Machine-learning estimates, not calculations

With ML-predicted r²SCAN+rVV10, we obtain for Im-3m Ta(110) on Pnma BaCu2Se2(101) (remark: this method failed a lab check: work of separation) a work of separation of 2.64 J/m².